GaNb5 (Imma, no. 74), neutral niobium monovacancy, at the Nb-rich extreme
functional: ML-r2SCAN
defect formation energy: 2.10 eV

TiVGaIr (P63mc), neutral Ir vacancy, Ir-rich
functional: ML-PBEsol
defect formation energy: 3.56 eV

Al3Ca2Mn (R-3m, no. 166), neutral manganese monovacancy, at the Mn-rich extreme
functional: ML-r2SCAN
defect formation energy: 1.17 eV

AlMoRh2 (Fm-3m, no. 225), neutral aluminum monovacancy, at the Al-rich extreme
functional: ML-r2SCAN
defect formation energy: 2.80 eV